These calculated values have been blurred a little, so none is exact.

For a system consisting of the C-doped a-Ti0.50(Si,Ge)0.50 contact on Si0.5Ge0.5 (wide sample 6, dopant on Ge site 6 in layer 1, coordination 1 Ti + 1 Ge + 2 Si), the approximate HSE06 + spin-orbit coupling segregation energy ΔE_seg vs. bulk is about -0.21 eV.
Entry for In_Ge or In_Si at the Si0.75Ge0.25/Si(001) interface (at a coverage of 1.69 × 10¹⁴ atoms cm⁻²) (remark: the alloy is an ordered stand-in): approximate HSE06 E(impurity in Si0.75Ge0.25) − E(impurity in Si) = about -0.19 eV.
Based on approximate HSE06, the metastable transition level ε(+/0) measured down from the CBM for the Cl–Ge complex (Cl(O)–Ge(Ga)) in β-gallium(III) oxide (C2/m) is estimated at about 0.18 eV.
With approximate HSE06 + spin-orbit coupling, the segregation energy ΔE_seg vs. bulk for the Ga_Si defect coordinated to 2 Co and 3 Si at site 4 in plane 2 of Si/a-Co0.50Si0.50 junction sample 1 is -0.89 eV.
The approximate r²SCAN number for the energy at the Si site in the second atomic layer of Si0.25Ge0.75 relative to the main interface site of Ge on (001)-oriented Si0.25Ge0.75 with Tl occupying Ge or Si lattice sites at the interface (at a coverage of 1.59 × 10¹⁴ atoms cm⁻²) (remark: the alloy is an ordered stand-in) is 0.07 eV.
For B on Si's site next to B on Si's site in 4H-SiC (P63mc), we find the approximate HSE06 binding energy (neutral pair from neutral constituents, positive = bound) to be about 0.79 eV.
At the approximate r²SCAN level, the transition level ε(3-/4-) measured from the VBM for the Mg–Mg complex (Mg(Si)–Mg(Si)) in α-quartz silicon dioxide (P3221) (remark: Mg_Si–Mg_Si(-3) may not be converged; Mg_Si–Mg_Si(-4) may not be converged; Mg_Si–Mg_Si can rearrange into a lower defect) is 4.54 eV.
Based on approximate r²SCAN, the grain boundary segregation free energy for bromine in aluminum at 550 K is estimated at about -1.75 eV.
The segregation energy ΔE_seg vs. bulk that approximate r2SCAN (VASP, relaxed) assigns to substitutional In on Si site 1 (2 Ge and 2 Si neighbors) in layer 3 of the a-Ti0.50(Si,Ge)0.50/Si0.5Ge0.5 interface (sample 3) is -0.74 eV.
Note on the La–Mg complex (La(Hf)–Mg(Hf)) in m-hafnia: binding energy ((La(Hf)-Mg(Hf))[3-] formed from La(Hf)[-] + Mg(Hf)[2-], positive = bound) with approximate HSE06 is about -0.61 eV.
With the approximate r²SCAN functional, the ΔE_m ([0 0 1] direction) for diffusion of interstitial Pd in rutile titania (P42/mnm, q=+2) works out to 1.17 eV.
